Machine-learning estimates, not calculations

Crystal & System & Method & Result \\
\hline
alpha-SnO & Mg-on-Sn substitution with a single Y atom replacing Sn as its nearest neighbour & ML-predicted HSE06 & binding energy with pair and constituents neutral 0.27 eV \\
hafnon (HfSiO4) & Mg substituting for Hf next to Na in place of one Si atom & ML-HSE06 & binding energy of the complex formed via Mg_Hf(-2) + Na_Si(-3) → Mg_Hf–Na_Si(-5) -1.76 eV \\